At the ML-r2SCAN+rVV10 with HSE06 band edges level, the orthorhombic AgCu2PS4(010)/cubic KMnF3(100) heterointerface shows an Ev(AgCu2PS4) - Ev(KMnF3) of 0.1 eV.